ML-r²SCAN+rVV10 gives Cs3Rb3CdCl8 (R-3m) an electron density of states mass of 0.52 m_e. ML-r²SCAN+rVV10 gives C8H12I2Se (C2/c) an electron density of states mass of 4.4 m_e. ML-DFT-r2SCAN gives monoclinic Rb$_2$NaVO$_4$ (No. 12) an electron density of states mass of 6.4 m_e. ML-DFT-r2SCAN predicts that rhombohedral MgSi$_{10}$C$_{10}$ (No. 166) has an electron density of states mass of 0.99 m_e.